{"formula": "non-crystalline Si0.47Ta0.31Y0.22O2.045", "xc": "ML-r2SCAN meta-GGA", "remark": "a learned potential made the glass", "predicted gap with tail states [eV]": 4.0}
{"formula": "amorphous Ge16Sb10S74", "xc": "ML-HSE06 hybrid DFT", "remark": "a learned potential made the glass", "predicted gap without tail states [eV]": 2.8}
{"formula": "amorphous As23Sb8Se69", "xc": "ML-HSE06 hybrid DFT", "remark": "a learned potential made the glass", "predicted gap without tail states [eV]": 2.0}
{"formula": "non-crystalline Al0.83Y0.08Si0.05Sc0.04O1.525", "xc": "ML-r2SCAN meta-GGA", "remark": "a learned potential made the glass", "predicted gap with tail states [eV]": 4.2}
{"formula": "amorphous Se oxynitride with 27% N", "xc": "ML-r2SCAN meta-GGA", "remark": "a learned potential made the glass", "predicted gap with tail states [eV]": 2.3}
{"formula": "non-crystalline Ga0.08Ge0.19As0.25Te0.38Se0.1", "xc": "ML-HSE06 hybrid DFT", "remark": "a learned potential made the glass", "predicted gap without tail states [eV]": 1.5}
{"formula": "amorphous Ge35Ga13Sb3S49", "xc": "ML-r²SCAN+D3", "remark": "a learned potential made the glass", "predicted gap without tail states [eV]": 1.7}
{"formula": "non-crystalline Y0.51Ge0.29Mg0.2O1.545", "xc": "ML-r2SCAN meta-GGA", "remark": "a learned potential made the glass", "predicted gap with tail states [eV]": 3.9}
{"formula": "amorphous Si42Al42Y16 oxide", "xc": "ML-HSE06 hybrid DFT", "remark": "a learned potential made the glass", "predicted gap with tail states [eV]": 5.7}
{"formula": "non-crystalline As0.29Sb0.13Te0.13Se0.45", "xc": "ML-HSE06 hybrid DFT", "remark": "a learned potential made the glass", "predicted gap without tail states [eV]": 1.8}
{"formula": "non-crystalline Ga0.07Ge0.43Si0.18Se0.32", "xc": "ML-HSE06 hybrid DFT", "remark": "a learned potential made the glass", "predicted gap without tail states [eV]": 1.8}
{"formula": "amorphous Y39As33Sb28 oxide", "xc": "ML-r2SCAN meta-GGA", "remark": "a learned potential made the glass", "predicted gap with tail states [eV]": 3.4}
{"formula": "amorphous Ge84Y16 oxynitride with 36% N", "xc": "ML-HSE06 hybrid DFT", "remark": "a learned potential made the glass", "predicted gap with tail states [eV]": 3.6}
{"formula": "non-crystalline Al0.21Se0.79", "xc": "ML-r²SCAN+D3", "remark": "a learned potential made the glass", "predicted gap without tail states [eV]": 1.5}
{"formula": "non-crystalline As0.28Te0.49Se0.23", "xc": "ML-r²SCAN+D3", "remark": "a learned potential made the glass", "predicted gap without tail states [eV]": 1.1}
{"formula": "non-crystalline As0.13Sb0.06Te0.81", "xc": "ML-HSE06 hybrid DFT", "remark": "a learned potential made the glass", "predicted gap without tail states [eV]": 1.1}
{"formula": "non-crystalline Sb0.35Se0.65", "xc": "ML-r²SCAN+D3", "remark": "a learned potential made the glass", "predicted gap without tail states [eV]": 1.2}
{"formula": "non-crystalline Ge0.32Si0.11Sb0.26Se0.31", "xc": "ML-r²SCAN+D3", "remark": "a learned potential made the glass", "predicted gap without tail states [eV]": 1.2}
{"formula": "amorphous La60Si40 oxynitride with 11% N", "xc": "ML-r2SCAN meta-GGA", "remark": "a learned potential made the glass", "predicted gap with tail states [eV]": 3.7}
{"formula": "non-crystalline Ta0.48Al0.38Si0.14O2.05", "xc": "ML-r2SCAN meta-GGA", "remark": "a learned potential made the glass", "predicted gap with tail states [eV]": 3.7}
{"formula": "non-crystalline Al0.51Si0.37Ta0.12O1.805", "xc": "ML-r2SCAN meta-GGA", "remark": "a learned potential made the glass", "predicted gap with tail states [eV]": 4.0}
{"formula": "non-crystalline Y0.46Si0.4Al0.1Ti0.04O1.72", "xc": "ML-HSE06 hybrid DFT", "remark": "a learned potential made the glass", "predicted gap with tail states [eV]": 5.1}
{"formula": "non-crystalline GeScAlOxNy (Ge:Sc:Al = 45:32:23, O:N = 92:8)", "xc": "ML-HSE06 hybrid DFT", "remark": "a learned potential made the glass", "predicted gap with tail states [eV]": 4.4}
{"formula": "non-crystalline Mg0.54Ga0.46O1.23", "xc": "ML-r2SCAN meta-GGA", "remark": "a learned potential made the glass", "predicted gap with tail states [eV]": 3.2}